Neural-network predictions for real and hypothetical materials (not simulated directly)

[ML-r2SCAN+U] cubic CaVNi₃Rh₃O₁₂ (#204): permittivity at 633 nm (ε2) = 6